Cmcm CrB(010) on P21/c TaON(111)
functional: ML-r²SCAN+rVV10
remark: this method failed a lab check
separation work: 3.1 J/m²

β-Ga₁.₅Al₀.₅O₃/β-Ga₀.₇₅Al₁.₂₅O₃ heterojunction grown on β-Ga₂O₃(001)
functional: an ML model of a dielectric-dependent hybrid+SOC
remark: this method failed a lab check
valence band offset ΔEv (positive if lower in β-Al₁.₂₅Ga₀.₇₅O₃): 0.2 eV

Mn₂FeAgC (Amm2)
functional: ML-r²SCAN
enthalpy of formation: 0.0 eV per atom

tetragonal Nd₂O₂Te (103) covered by orthorhombic InS (010)
functional: ML-r²SCAN+rVV10 with HSE06 band edges
remark: 4f levels left out
valence band offset ΔEv (positive if lower in Nd₂O₂Te): -0.8 eV

CsNiNb₁₄BO₂ (P1)
functional: ML-r²SCAN
B0: 87 GPa

silicon disulfide (I-42d), I at the S position
functional: ML-r²SCAN with HSE06 band edges
remark: further charges may be stable
ε(1-/0) − Ev: 3.1 eV

radium selenide (Fm-3m)
functional: ML-HSE06
predicted electronic band gap: 2.9 eV

Ge₀.₈₄₃₇₅Si₀.₁₅₆₂₅/Ge₀.₂₅Si₀.₇₅ heterojunction grown on GaAs(110)
functional: ML-HSE06+SOC
remark: this method failed a lab check
valence band offset ΔEv (positive if lower in Si₀.₇₅Ge₀.₂₅): 0.4 eV

Pd5Au3 (Pbam), neutral Pd vacancy, Pd-rich
functional: ML-r²SCAN
formation energy: 0.8 eV

Li₃La₆Fe₄Ge₈Rh (P-3m1)
functional: ML-r²SCAN
plasma energy: 1.2 eV

tetragonal MoO₂ (100)/monoclinic Ni₃Sn₄ (001) stack
functional: ML-r²SCAN+rVV10
remark: this method failed a lab check
separation work: 1.0 J/m²

NaLi₈Co₁₂In₁₅ (Cmmm)
functional: ML-r²SCAN
enthalpy of formation: -0.1 eV per atom

GaSnMoO₆ (P4₂nm), T/K = 300
functional: ML-r²SCAN+U
lattice thermal conductivity without isotope scattering: 14 W m-1 K-1

Ba₄Hf₃TiO₁₂ (P4/mmm)
functional: ML-r²SCAN
conduction-band effective mass: 1.0 m0

amorphous W71Ge29 oxynitride with 5% N
functional: ML-r²SCAN
remark: a learned potential made the glass
zero-frequency dielectric constant: 9

Zn₃(BO₃)(AsO₄) (Cm), Zn vacancy diffusion, ion charge: 2, path: the easiest
functional: ML-HSE06 on a learned potential's paths
migration barrier: 0.7 eV

Sr₃Pt₂Sb₄ (Pnma), (012) surface plane
functional: ML-r²SCAN+rVV10
workfunction: 3.6 eV

AgCsO₂ (C2/m)
functional: ML-r²SCAN+U+rVV10
predicted electronic band gap: 1.2 eV

Hf₂WSeS₅ (Cm)
functional: ML-r²SCAN+rVV10
B0: 43 GPa

MgAs2O6F2H6 (P21/c)
functional: ML-r²SCAN+rVV10
predicted electronic band gap: 5.3 eV

1L-WSe₂ covered by a-Al₀.₉Nd₀.₁O₁.₀₉N₀.₂₇
functional: ML-r²SCAN with hybrid band edges
remark: a learned potential made the glass; this method failed a lab check; 4f levels left out
conduction band offset (Al₀.₉Nd₀.₁O₁.₀₉N₀.₂₇ relative to WSe₂): 1.6 eV

Cu₂InTe₃ (Cc), (010) surface plane
functional: ML-r²SCAN+rVV10
surface formation energy: 0.5 J/m²

Ba₄MgSi₂N₆ (Fddd), C at the N position
functional: ML-HSE06
remark: further charges may be stable
ε(1-/0) − Ev: 1.2 eV

NaNdCdO₃ (C2/m), neutral O monovacancy, in the oxygen-rich limit
functional: ML-r²SCAN
formation energy: 4.4 eV